Neural-network predictions for real and hypothetical materials:

Ag3YAs2 (P-3m1) was studied in ML-evGW0, where its estimated band gap equals 0.25 eV.
Within ML-r2SCAN meta-GGA, amorphous Al57Si43 oxynitride with 21% N (remark: a learned potential made the glass) is found to have a formation energy of -2.58 eV/atom.
Within ML-r²SCAN with HSE06 band edges, interstitial hydrogen in dicesium oxalate (P2₁/c) (in the growth limit that most favours this defect) (remark: further charges may be stable) is found to have a formation energy with Fermi level in mid gap of 1.75 eV.
AgAuMg₄Pd₂Rh₂ (P4/mmm) was studied in ML-r2SCAN meta-GGA, where its plasma frequency equals 5.20 eV.
amorphous Si52Sn48 oxynitride with 12% N was studied in ML-r²SCAN with HSE06's shift (remark: a learned potential made the glass; this method failed a lab check), where its estimated Tauc gap equals 3.49 eV.
Ba2Fe2GeO7 (P21) was studied in ML-HSE06 hybrid DFT, where its estimated band gap equals 4.33 eV.
Within ML-r²SCAN+rVV10, a tetragonal CaHI(001)/cubic GaSb(110) junction (remark: this method failed a lab check) is found to have a work of separation of 0.18 J/m².
holmium oxide telluride (P3̄m1) was studied in ML-PBEsol+U (remark: without LO-TO splitting), where its top optical phonon equals 447 cm⁻¹.